ML-r²SCAN+rVV10 gives P63/mmc Li3P(10-10) on Fdd2 TiP2S6(100) (remark: this method failed a lab check) a work of separation of 0.6 J m⁻². ML-r²SCAN+rVV10 predicts that Al5C3N(0001) (P6_3/mmc) grown on Ga2AsP(100) (P-4m2) [zincblende (110)], fit 3 (remark: this method failed a lab check) has a work of separation of 0.5 J m⁻². ML-r²SCAN+rVV10 predicts that MgSe(100) (Fm-3m) grown on Cr2O3(01-12) (R-3c) (remark: this method failed a lab check) has a work of separation of 1.2 J m⁻². ML-r²SCAN+rVV10 predicts that R-3m Bi(0001) on Im-3m W(111) (remark: this method failed a lab check) has a work of separation of 2.5 J m⁻². ML-r²SCAN+rVV10 predicts that NiSi(001) (Pnma) grown on Mo2N(001) (I4_1/amd) (remark: this method failed a lab check) has a work of separation of 3.2 J m⁻². ML-r²SCAN+rVV10 gives I4/mcm Fe2B(001) on Cmcm KCuO2(010) (remark: this method failed a lab check) a work of separation of 0.7 J m⁻². ML-r²SCAN+rVV10 predicts that P63mc CdBr2(0001) [4H polytype] on Fm-3m CaTe(100) (remark: this method failed a lab check) has a work of separation of 0.2 J m⁻². ML-r²SCAN+rVV10 gives CdF2(110) (Fm-3m) grown on Bi(0001) (R-3m) (remark: this method failed a lab check) a work of separation of 0.5 J m⁻². ML-r²SCAN+rVV10 predicts that ZnS(100) (F-43m) grown on AlGaAs2(001) (P-4m2) [zincblende (100)] (remark: this method failed a lab check) has a work of separation of 1.6 J m⁻². ML-r²SCAN+rVV10 gives Pt2B(0001) (P6_3/mmc) grown on RbLaO2(10-14) (R-3m) (remark: this method failed a lab check) a work of separation of 1.2 J m⁻². ML-r²SCAN+rVV10 predicts that SrHg(110) (Pm-3m) grown on VB2(10-12) (P6/mmm) (remark: this method failed a lab check) has a work of separation of 2.3 J m⁻². ML-r²SCAN+rVV10 predicts that WC(10-11) (P-6m2) grown on NaBr(100) (Fm-3m) (remark: this method failed a lab check) has a work of separation of 0.7 J m⁻². ML-r²SCAN+rVV10 gives Ag2O(110) (Pn-3m) grown on Sr4P2O(101) (I4/mmm) (remark: this method failed a lab check) a work of separation of 2.3 J m⁻². ML-r²SCAN+rVV10 predicts that ZnGa2Te4(100) (I-4) grown on HfB2(0001) (P6/mmm), fit 2 (remark: this method failed a lab check) has a work of separation of 2.4 J m⁻². ML-r²SCAN+rVV10 gives NbSi2(0001) (P6_222) grown on Tl(10-11) (P6_3/mmc) (remark: this method failed a lab check) a work of separation of 1.7 J m⁻². ML-r²SCAN+rVV10 predicts that Pm-3m NdHg(110) on P4mm PbTiO3(100) (remark: this method failed a lab check) has a work of separation of 2.2 J m⁻².